Output of a DFT surrogate:

[ML-r²SCAN] body-centered cubic V, single copper impurity atom: solution energy relative to the elemental solute = 0.25 eV
[ML-r²SCAN] Ca2RePd9 in P4/mmm: estimated energy gap = 0.00 eV
[ML-r2SCAN+rVV10] monolayer phosphorene on Re(0001): rigid work of separation = 3.81 J/m²
[ML-r2SCAN with HSE06's shift] non-crystalline Al0.39Nb0.29Ti0.16Hf0.16O1.95 (remark: a learned potential made the glass; this method failed a lab check): estimated optical band gap (Tauc) = 4.27 eV
[ML-r2SCAN+rVV10] non-crystalline Hf0.76Ta0.21La0.03O2.09 (remark: a learned potential made the glass): energy of formation = -3.59 eV atom⁻¹
[ML-r2SCAN+rVV10] Nb6I13H in Cmc21: G = 11.7 GPa
[ML-r2SCAN+rVV10 with HSE06 band edges] In (001) contact to 1L-HfS2 (remark: this method failed a lab check): electron barrier height = 0.27 eV
[ML-r²SCAN] AlSb5O14 in P-1: compression modulus = 186 GPa
[ML-DD-RSH-CAM] BaAg2GeSe4 in I222, arsenic atom occupying a selenium lattice site (As_Se) (remark: further charges may be stable): (0/−1) CTL above the VBM = 0.20 eV
[ML-r²SCAN] ScAl30Co34Ni2Ge2 in I4/mmm: ħω_p = 3.28 eV
[ML-r2SCAN+rVV10] MgTa2Ti4VO16 in C2/m: ΔH_f = -3.18 eV atom⁻¹
[ML-RPBE] Ti12Ir3Sb in Fm-3, (211) face: DFT (RPBE) adsorption energy for S* = -3.42 eV
[ML-r²SCAN] InAl31Sb16P16 in C2, (42-1) face: γ_surf = 0.78 J/m²
[ML-r²SCAN] TaRh2 in Cmmm: G = 107 GPa
[ML-r2SCAN+rVV10 with HSE06 band edges] PbZrO3 (100) [Pbam] on top of Ge (110) [Fd-3m]: valence band offset ΔE_v (positive if lower in Ge) = -1.60 eV
[ML-r2SCAN with HSE06's shift] amorphous Te83P10Al7 oxide (remark: a learned potential made the glass; this method failed a lab check): estimated optical band gap (Tauc) = 3.63 eV
[ML-r2SCAN+rVV10 with HSE06 band edges] NaH (100) [Fm-3m] on top of SrSi6N8 (100) [Imm2]: valence band offset ΔE_v (positive if lower in SrSi6N8) = -0.45 eV
[ML-r²SCAN] LiCo2Si in Cm: estimated energy gap = 0.00 eV
[ML-r²SCAN] AsO2F in C2: electronic contribution to the dielectric constant from r2SCAN = 2.95
[ML-r²SCAN] TaNiRhCu in I-4m2: resistivity ρ at 300 K = 10.3 μΩ cm
[ML-r²SCAN] NiBe6N4 in P1, neutral N vacancy, N-rich: formation energy E_f = 4.05 eV
[ML-r²SCAN] BaCaYZrPt6 in C2/m: ħω_p = 3.01 eV
[ML-r²SCAN] bcc Cr, single niobium impurity atom: solution energy relative to the elemental solute = 0.77 eV
[ML-r²SCAN] Sr3Rh4Sb4 in I-43m: ħω_p = 2.15 eV
[ML-r2SCAN+rVV10] Zn4Ni2PdPtS10 in Cmcm: estimated energy gap = 0.03 eV
[ML-r2SCAN+rVV10] non-crystalline In0.54Sn0.21Zn0.19Ga0.06O1.51 (remark: a learned potential made the glass): density = 6.57 g/cc
[ML-r2SCAN+rVV10] Sr5Hf4NbN10 in P-4m2: compression modulus = 137 GPa
[ML-r2SCAN+rVV10] Hf2S (0001) [P6_3/mmc]/PbZrO3 (100) [Pbam] (remark: this method failed a lab check): work of separation = 2.13 J/m²
[ML-r2SCAN+rVV10] R-3m LaCuO2(01-12) on Fd-3m ZrMo2(111) (remark: this method failed a lab check): work of separation = 2.64 J/m²
[ML-GGA-PBEsol] La6Th12Ga4C9 in Fmm2: G = 38.5 GPa
[ML-r²SCAN] Y2TmHfAg12 in P6/mmm, neutral Hf vacancy, Hf-rich: formation energy E_f = 1.25 eV
[ML-HSE] CuMg2V2O8 in P-1: optical dielectric constant = 3.71